# Neural-network predictions for materials that may not exist (not simulated directly)

According to ML-DFT-r2SCAN, PmSc7MoWO18 in P-1 has a splitting between the lowest and second-lowest conduction bands of 0.04 eV.